Surrogate-model predictions

* PdCoO2(01−11)/Be(0001) interface: ML-r2SCAN+rVV10 (remark: this method has passed no lab check, and failed one on pairs that react) work of separation 3.52 J/m²
* orthorhombic ScGe(001) on a hexagonal MoC(10-10) substrate: ML-r2SCAN+rVV10 work of separation 3.09 J/m²
* tetragonal Sr4P2O(101) on a tetragonal SnO2(101) substrate: ML-r2SCAN+rVV10 work of separation 1.76 J/m²
* P213 PtAl(111) on P63/mmc ScAl3C3(0001): ML-r2SCAN+rVV10 (remark: this method failed a lab check: work of separation) work of separation 3.27 J/m²
* orthorhombic SrGd2O4(001) on an InSe(0001) (P-6m2) substrate: ML-r2SCAN+rVV10 work of separation 0.35 J/m²
* cubic NiSi2(110) on a cubic PtAl(110) substrate: ML-r2SCAN+rVV10 work of separation 3.12 J/m²
* cubic Au(100) on a rhombohedral KDyS2(0001) substrate: ML-r2SCAN+rVV10 (remark: this method failed a lab check: work of separation) work of separation 0.39 J/m²
* cubic VIr3(110) on a cubic NbRh3(100) substrate: ML-r2SCAN+rVV10 work of separation 5.86 J/m²
* orthorhombic Sb2S3(100) on an orthorhombic ZnAs(010) substrate: ML-r2SCAN+rVV10 work of separation 0.31 J/m²
* orthorhombic FeAl3Si2(001) on a tetragonal TiAlN2(110) [rock salt (100)] substrate: ML-r2SCAN+rVV10 work of separation 2.29 J/m²
* tetragonal NbGa3(112) on a tetragonal PtS(112) substrate: ML-r2SCAN+rVV10 (remark: this method failed a lab check: work of separation) work of separation 2.14 J/m²
* hexagonal Pt2Si3(10-10) on a cubic NiAl(110) substrate: ML-r2SCAN+rVV10 work of separation 2.59 J/m²